Surrogate-model predictions

We ran ML-predicted r²SCAN+rVV10 on R3m NiS(11-20) on Fm-3m CdO(100) (remark: this method failed a lab check: work of separation) and found that its work of separation is 0.63 J/m². When TiW (111) [bcc (111)] on zinc selenide (110) is calculated with ML-predicted r²SCAN+rVV10 (remark: this method failed a lab check: work of separation), the work of separation is 2.41 J/m².